These calculated values have been blurred a little, so none is exact

[approximate HSE06] cubic Y2O3, N-on-O substitution in the first coordination shell of a vacant O site (remark: N_O–v_O(+6) has rearranged away from the named sites; N_O–v_O(+6) may not be converged; N_O–v_O(+5) may not be converged): transition level below conduction band (+6/+5) = 5.04 eV
[approximate HSE06] 4H-SiC in P63mc, F on the C site beside As substituting for Si (remark: at or just beyond a band edge in HSE06): CBM-referenced depth of ε(0/-1) = 0.02 eV
[approximate HSE06] baddeleyite-type HfO2, W substituting for Hf and one Sn atom in place of a host Hf atom side by side: E_C − ε(+2/+1) = 2.98 eV
[approximate HSE06] diamond, N on C's site next to N on C's site: depth of the +1/0 level below the CBM = 3.76 eV